Calculated results with some random noise added

Calculations on the Cl-vacancy pair (Cl_S–V_S) in 2H-molybdenum disulfide in P6₃/mmc with approximate HSE06 yield an E_bind (energy cost of separating the pair) for Cl_S⁺ + V_S⁻ → (Cl_S-V_S)⁰ of 0.38 eV.
Calculations on the Al-Mg pair (Al_Hf–Mg_Hf) in hafnium oxide (HfO₂) in Pca2₁ with approximate HSE06 (remark: the host may rearrange around Al_Hf–Mg_Hf(-1)) yield a (−/3−) charge transition level above the VBM of 1.47 eV.
Calculations on the Cl-Zr pair (Cl_O–Zr_Ga) in β-gallium oxide with approximate HSE06 yield an E_bind (energy cost of separating the pair) for neutral defects of -1.27 eV.
Calculations on the Mg-vacancy pair (Mg_B–V_N) in boron nitride (BN) in F4̄3m with approximate HSE06 (remark: v_N can rearrange into a lower defect) yield an E_bind (energy cost of separating the pair) for Mg_B⁻ + V_N²⁺ → (Mg_B-V_N)⁺ of 3.77 eV.
Calculations on the Hf-N pair (Hf_Zr–N_O) in m-zirconia with approximate HSE06 yield an E_bind (energy cost of separating the pair) for Hf_Zr⁰ + N_O⁻ → (Hf_Zr-N_O)⁻ of -0.04 eV.
Calculations on the B-Zr pair (B_Si–Zr_Si) in low quartz (silica) with approximate HSE06 (remark: the host may rearrange around B_Si–Zr_Si(+1)) yield an E_bind (energy cost of separating the pair) for B_Si⁺ + Zr_Si⁰ → (B_Si-Zr_Si)⁺ of 0.42 eV.
With approximate HSE06, we obtain for P on Si's site next to a vacancy of Zr in ZrSiO4 in I41/amd (remark: P_Si–v_Zr can rearrange into a lower defect; some electrons of P_Si(-3) may be the host's own; v_Zr(-4) may not be converged) an E_bind (energy cost of separating the pair) for Fermi level at the host's own trapped electron's level of -0.02 eV.
Calculations on the Ge-vacancy pair (Ge_Y–V_O) in C-type yttrium oxide with approximate HSE06 yield a (+/−) charge transition level above the VBM of 4.62 eV.